Predictions of a model fitted to DFT for known or invented materials (not calculations)

Crystal & Space group & Case & Method & Surface energy per unit area [J/m^2] \\
\hline
TiPd3Mo2 & Imma & (121) surface & ML-DFT (r2SCAN) & 2.17 \\
nickel gallium iron oxide NiGaFeO$_4$ & P4$_1$22, tetragonal & (111) facet & ML-r2SCAN+U & 1.73 \\
LaRuGe3 & Pm-3n & (111) surface & ML-DFT (r2SCAN) & 1.09 \\
CaAu$_6$Zn$_6$ intermetallic & P6/mmm, hexagonal & (10$\bar{1}$0) facet & ML-DFT (r2SCAN) & 0.92 \\
Sn2OSe & P21/c & (10-1) surface & ML-r2SCAN+rVV10 & 0.30 \\
strontium indium silicide Sr$_4$InSi & C2/c, monoclinic & (101) facet & ML-DFT (r2SCAN) & 0.52 \\
magnesium palladium antimonide MgPdSb & F$\bar{4}$3m, cubic & (311) facet & ML-DFT (r2SCAN) & 1.00 \\
Sr3Mg9N8 & R-3 & (0001) surface & ML-r2SCAN+U & 1.00 \\